Surrogate-model predictions

We ran ML-estimated r2SCAN on Mo_Ga with a neighbouring V_Ga in charge state +1 in GaSb in F-43m (zinc-blende) and found that its migration energy is 1.76 eV.
We ran ML-HSE06 on Y on the Hf sublattice directly beside a single K atom replacing Hf in monoclinic HfO2 in P21/c (remark: shallow levels aren't counted) and found that its +1/0 thermodynamic level (from VBM) is 0.44 eV.
When a complex of a Mg_Si substitution and substitutional Zn on the Si sublattice in 4H-SiC in P63mc is calculated with ML-predicted HSE06, the binding energy for Mg_Si(0) + Zn_Si(0) → Mg_Si–Zn_Si(0) is 0.49 eV.
When a nearest-neighbor pair of a Ni atom at an interstitial site and F replacing an O atom in θ-Al2O3 is calculated with estimated HSE06 (remark: shallow levels aren't counted), the position of the +2/+1 level above the VBM is 2.79 eV.
We ran ML-estimated HSE06 on the Mg_Hf-Mg_Zr complex in Hf0.5Zr0.5O2 in hafnia's polar orthorhombic form, with Hf and Zr in alternate (001) planes and found that its pair binding energy (Mg_Hf(-1) + Mg_Zr(0) → Mg_Hf–Mg_Zr(-1)) is 1.17 eV.
When a single Li interstitial immediately neighbouring an extra Co atom between lattice sites in silicon is calculated with ML-predicted HSE06, the binding energy with the Fermi level at mid-gap is -0.28 eV.
When P on Zr's site next to Zn on Zr's site in monoclinic ZrO2 is calculated with surrogate HSE06 (remark: shallow levels aren't counted), the transition level below conduction band (+3/+2) is 5.11 eV.
We ran estimated HSE06 on the Li_i defect and a single Cl atom replacing O on neighbouring sites in c-In2O3 and found that its binding energy evaluated at mid-gap is -0.29 eV.
We ran ML-estimated HSE06 on arsenic at a nitrogen site paired with an extra, interstitial carbon atom in wurtzite AlN (remark: shallow levels aren't counted) and found that its transition level for +1/0 relative to the VBM is 2.56 eV.
We ran ML-HSE06 on a complex of substitutional Na on the Si sublattice and an extra, interstitial C atom in zinc-blende SiGe (an ordered alloy) and found that its stabilization energy of the pair in Na_Si(0) + C_i(0) → Na_Si–C_i(0) is 1.32 eV.
We ran ML-r2SCAN on Te on the F site paired with a F vacancy carrying total charge +2 in YF3 (orthorhombic) and found that its hopping barrier for long-range diffusion is 1.62 eV.
We ran ML-predicted HSE06 on Al substituting for Ti next to a Ta_Ti substitution in rutile TiO2 and found that its E_B (neutral) is 2.9 eV.
When Cl on interstitial sites [+3] in rock-salt MgO is calculated with estimated r2SCAN, the migration barrier is 1.54 eV.
When As on Ga's site next to In on Ga's site in wurtzite GaN is calculated with ML-HSE06 (remark: shallow levels aren't counted), the transition level above valence band (+2/0) is 2.49 eV.
We ran estimated HSE06 on a scandium atom occupying a germanium site paired with substitutional zirconium on the germanium sublattice in alpha-quartz GeO2 and found that its defect-pair binding energy for Sc_Ge(-1) + Zr_Ge(0) → Sc_Ge–Zr_Ge(-1) is 0.04 eV.
When C on O's site next to Si on La's site in hexagonal La2O3 is calculated with ML-estimated HSE06 (remark: shallow levels aren't counted), the +5/+3 level below the conduction band minimum is 2.53 eV.